Calculated results with some random noise added

Ni migration by the interstitial mechanism in GaN in P63mc (wurtzite, charge 0) was studied in approximate HSE06, where its migration enthalpy (within the (0 0 1) plane) equals 0.94 eV.

An Y_Hf substitution next to an extra, interstitial F atom in monoclinic HfO2 in P21/c was studied in approximate HSE06 (remark: Y_Hf–F_i can rearrange into a lower defect; F_i can rearrange into a lower defect), where its defect-pair binding energy for Y_Hf(-1) + F_i(-1) → Y_Hf–F_i(-2) equals 0.16 eV.

Hf on the Al sublattice paired with Mg substituting for Al at nearest-neighbour distance in wurtzite AlN was studied in approximate HSE06, where its +1/0 level below the conduction band minimum equals 5.27 eV.